ML-r2SCAN+rVV10 gives KSiH$_{3}$ in Pnma, orthorhombic a bulk modulus B$_{0}$ of 16 GPa.
ML-r2SCAN with HSE06's shift predicts that 77.1La$_{2}$O$_{3}$·16.5HfO$_{2}$·6.4Sc$_{2}$O$_{3}$ glass (remark: a learned potential made the glass; this method failed a lab check) has an estimated E$_{Tauc}$ of 5.0 eV.
ML-DFT-r2SCAN gives a-SiO$_{2}$/(Cs,Hg)O$_{x}$/a-HfO$_{2}$ (Cs:Hg = 50:50 in the interlayer) (remark: a learned potential made the glass; this method failed a lab check; the HfO2 is largely crystalline) a threshold-voltage change (ΔV$_{TH}$) of -1.66 V.
ML-r2SCAN+rVV10 gives the 1L PtS$_{2}$/Pd (111) interface a W$_{ad}$ (unrelaxed) of 1.8 J/m².